These calculated values have been blurred a little, so none is exact

Task: estimate the approximate HSE06 result for the Y–In complex (YHf–InHf) in monoclinic hafnium oxide.
Answer: pair binding energy (Fermi energy at mid-gap, isolated defects minus complex) 0.26 eV